Approximate values: calculated results with some random noise added.

According to approximate DFT-HSE06, the barrier to migration in the [0 0 1] direction for interstitial Cu (Cu(i)) diffusion in rutile germanium oxide (q=+1) equals 0.0 eV.
Approximate DFT-r2SCAN 3D migration barrier for Au migration by the interstitial mechanism in SiGe (F-43m, ordered zinc-blende, charge -1): 1.0 eV.
For interstitial Cl (Cl(i)) diffusion in α-quartz germanium oxide (q=-1), the barrier to migration in the [0 0 1] direction expected from approximate DFT-HSE06 is about 0.31 eV.
For a system consisting of Hf migration by the vacancy mechanism in YOF (R-3m, rhombohedral, on Y's site, paired with a vacancy of Y, charge -2), the approximate DFT-r2SCAN E_mig within the (0 0 1) plane is 3.3 eV.
Approximate DFT-HSE06 puts the 3D migration barrier for S migration by the vacancy mechanism in InP (F-43m, zinc-blende, on P's site, paired with a vacancy of P, charge 0) at 1.75 eV.
In the case of V(Rh)-mediated Ru(Rh) diffusion in fcc metallic rhodium, the 3D migration barrier from approximate DFT-r2SCAN is about 2.40 eV.
The approximate DFT-HSE06 prediction for the E_mig within the (0 0 1) plane of interstitial K (K(i)) diffusion in wurtzite gallium(III) nitride (q=+1) is about 0.73 eV.
The 3D migration barrier obtained with approximate DFT-HSE06 for Ti migration by the vacancy mechanism in CdTe (F-43m, zinc-blende, on Cd's site, paired with a vacancy of Cd, charge 0) is 0.9 eV.
For interstitial As (As(i)) diffusion in zinc-blende cadmium(II) telluride (q=-1), we find the approximate DFT-HSE06 3D migration barrier to be about 0.88 eV.
The approximate DFT-r2SCAN data give the 3D migration barrier for interstitial Li (Li(i)) diffusion in zinc-blende ZnTe (q=+1) as 0.08 eV.
Approximate DFT-HSE06 | interstitial H (H(i)) diffusion in zinc-blende ZnSe (q=+1) | 3D migration barrier | about 0.1 eV
At the approximate DFT-HSE06 level, the 3D migration barrier for interstitial B (B(i)) diffusion in diamond-cubic elemental silicon (q=+1) is 1.17 eV.
The predicted 3D migration barrier for O migration by the interstitial mechanism in ZnS (F-43m, zinc-blende, charge -2), using approximate DFT-HSE06, is 1.80 eV.
For the E_mig within the (0 0 1) plane of interstitial Sn (Sn(i)) diffusion in hexagonal boron nitride (q=+2), approximate DFT-HSE06 yields about 0.82 eV.
We report the approximate DFT-r2SCAN 3D migration barrier for V(Zr)-mediated Pt(Zr) diffusion in rock-salt zirconium mononitride as about 3.23 eV.
